Output of a DFT surrogate for materials that may not exist:

When CuAg2TePRuSe5 (space group P1) is calculated with ML-r²SCAN+rVV10, the bulk modulus B is 59 GPa.
We ran ML-r²SCAN+rVV10 with HSE06 band edges on Ni(111) on Y2O3(110) (bixbyite structure) and found that its Schottky barrier height for electrons is 2.45 eV.
When Mg7Al2MoW3 (space group P3m1) is calculated with ML-r²SCAN, the plasma energy is 3.59 eV.
We ran ML-r²SCAN+rVV10 on Y2CBr2(0001) (space group R-3m) and found that its ionization potential (IP) is 5.93 eV.
We ran ML-r²SCAN+rVV10 on Pnnm In4Se3(010) on P4/mmm Ba2Nb5O9(001) (remark: this method failed a lab check) and found that its work of separation (WoS) is 0.67 J/m^2.
We ran ML-r²SCAN on RbK2AmV2O8 (space group P-3m1) and found that its estimated E_gap is 0.65 eV.
When RaBr2F8 (space group I-4) is calculated with ML-r²SCAN (remark: without LO-TO splitting), the highest-frequency Γ mode without LO–TO splitting is 540 cm^-1.
We ran ML-r²SCAN with HSE06 band edges on Ge_P in LiAsP2O7 (space group C2) (remark: further charges may be stable) and found that its (+1/0) defect level above the top of the valence band is 1.10 eV.
We ran ML-r²SCAN on the Bi3Lu/amorphous ZrO2 interface (remark: a learned potential made the glass) and found that its rigid work of separation is 1.48 J/m^2.
We ran ML-r²SCAN on Zr2Cu3Sn (space group Cmmm) and found that its E_f is -0.22 eV per atom.
When Hg2As3H (space group C2/c) is calculated with ML-r²SCAN+rVV10 (remark: without LO-TO splitting), the highest-frequency Γ mode without LO–TO splitting is 1750 cm^-1.
We ran ML-r²SCAN on a TiRh3 contact to Si (111), with In segregation and found that its interface energy is -0.72 J/m^2.
When amorphous Nb0.67Al0.2La0.13O2.17 is calculated with ML-r²SCAN+rVV10 (remark: a learned potential made the glass), the Young's modulus E is 79 GPa.
We ran ML-r²SCAN+rVV10 on AgMg3PdVO4(PO4)2(010) (space group C2/c) and found that its ionization potential (IP) is 5.40 eV.
We ran ML-HSE06 + SOC on GaAs/In0.0625Ga0.9375As on GaP0.6875Sb0.3125(001) (remark: this method failed a lab check) and found that its barrier height for electrons going from GaAs to In0.0625Ga0.9375As is -0.09 eV.
We ran ML-DD-RSH-CAM on Va_Se in Ag2CrPSe4 (space group I-4) (remark: further charges may be stable) and found that its (0/-1) defect level above the top of the valence band is 1.21 eV.
When Sr3Zn3AsPb2 (space group P63/mmc) is calculated with ML-r²SCAN, the estimated E_gap is 0.00 eV.
When BaGaIr (space group P6/mmm) is calculated with ML-GGA-PBEsol, the ρ(300 K) is 38.7 uOhm cm.
We ran ML-r²SCAN on YFe5Ni5Sn2 (space group P21) and found that its plasma energy is 2.75 eV.
We ran ML-HSE06 + SOC on Ge/In0.3125Al0.6875As on GaP0.6875Sb0.3125(001) (remark: this method failed a lab check) and found that its barrier height for holes going from Ge to In0.3125Al0.6875As is 0.84 eV.
When Zr4RhNiSe2 (space group Pm) is calculated with ML-r²SCAN, the shear modulus μ is 55 GPa.
We ran ML-r²SCAN on the (0001) surface of NaCaPt6Pd2B2 (space group P6/mmm) and found that its workfunction is 3.93 eV.
We ran ML-HSE06 with spin-orbit coupling on Ba6Ag2IrAuO4 (space group Pm) and found that its estimated E_gap is 0.36 eV.
We ran ML-r²SCAN+rVV10 on amorphous Ga46Te25Se29 (remark: a learned potential made the glass) and found that its formation energy per atom is -0.43 eV per atom.